Estimated by a model fitted to DFT

At the ML-predicted DFT-HSE06 level, P hopping between interstitial positions in 4H-SiC (#186) (1+ charge state) shows a migration barrier of 1.76 eV.